Output of a DFT surrogate for real and hypothetical materials (not simulated directly):

Ge2GaCrO6 (space group P1) by ML-r²SCAN+U and HSE06 => largest shear d 11 pC/N
trigonal Ca3Ga3AsSi2O14 (space group #150) by ML-DFT (r2SCAN) => largest shear d 15 pC/N
monoclinic Ag2CdSiSe2Te2 (space group #5) by ML-DFT (r2SCAN) => largest shear d 13 pC/N
MgCd3S4 (space group P-43m) by ML-r²SCAN+rVV10 and r²SCAN => largest shear d 12 pC/N